Rough figures, taken from calculations and perturbed at random.

The entry for Ti on Si's site next to a vacancy of Si in 4H-SiC (P63mc) (remark: Ti_Si–v_Si(0) can rearrange into a lower defect; Ti_Si–v_Si(-1) can rearrange into a lower defect; Ti_Si–v_Si can rearrange into a lower defect) records the approximate r²SCAN acceptor ionization energy (−1/0) as about 0.96 eV.
What does approximate r²SCAN+rVV10 with HSE06 band edges give for the CBM of PtSSe relative to MoTe₂ of the 2D heterostructure PtSSe/MoTe₂? -0.25 eV.
According to approximate r²SCAN, the grain boundary segregation free energy for Na in Ru at 800 K equals -1.00 eV.
Modelling diffusion of Si-site B via Si vacancies in Si (Fd3̄m, no. 227, diamond-cubic, q=0, unpaired electrons: 1) with approximate HSE06, one finds that the 3D migration barrier is about 2.8 eV.
As for the 2D heterostructure GeS/HfS₂, the CBM of GeS relative to HfS₂ with approximate r²SCAN+rVV10 with HSE06 band edges comes out at about 1.9 eV.
Result for Hf interstitial migration in ZnS (F4̄3m, no. 216, zinc-blende, q=+2), approximate HSE06 level, 3D migration barrier: about 0.78 eV.
For an interstitial hydrogen impurity at the film-substrate interface of GaP on Si(001) (1.69×10¹⁴ cm⁻²), the approximate r²SCAN segregation energy from bulk Si is 0.02 eV.
If you need the separation work for hexagonal WS₂(0001) deposited on orthorhombic Ag₂SO₄(111), approximate r²SCAN+rVV10 gives about 0.5 J/m^2.
